These calculated values have been blurred a little, so none is exact

At the approximate HSE06 level, the +2 state of diffusing Mg interstitials in α-Al2O3 shows a migration energy (in all three dimensions) of 2.69 eV.

According to approximate r2SCAN, Si_int in charge state +2 in bulk hexagonal BN has a migration barrier (within the (0 0 1) plane) of 0.55 eV.

At the approximate r2SCAN level, migration of interstitial Fe in HfO2 [Pca21] (polar orthorhombic, charge 0, unpaired electrons: 2) shows a migration barrier (along [0 0 1]) of 1.31 eV.

According to approximate r2SCAN, Zr migration by the interstitial mechanism in Y2O3 [Ia-3] (bixbyite, charge +4) (remark: r2SCAN's barrier changed by -0.51 eV from the smaller supercell to the larger, so it may not be converged in the cell's size; In r2SCAN a form with the displaced host atom further from the guest, or the host further rearranged, lies up to 0.5 eV below the lowest compact form) has a migration energy (in all three dimensions) of 1.91 eV.

According to approximate r2SCAN, mobile interstitial K with charge +1 in rutile TiO2 has a hopping barrier for long-range diffusion (along [0 0 1]) of 1.95 eV.

According to approximate r2SCAN, Ti-site W with an adjacent Ti vacancy in TiN [Fm-3m] (rock-salt) has a migration barrier (in all three dimensions) of 4.48 eV.

At the approximate r2SCAN level, migration of interstitial Li in SiGe [F-43m] (ordered zinc-blende, charge +1) shows a migration barrier (in all three dimensions) of 0.47 eV.

According to approximate HSE06, Al migration by the interstitial mechanism in WSe2 [P63/mmc] (bulk 2H, charge +1) has a migration barrier (within the (0 0 1) plane) of 1.13 eV.